C16H12N2O3 (P21, monoclinic)
functional: ML-r²SCAN+rVV10
formation enthalpy: -0.11 eV per atom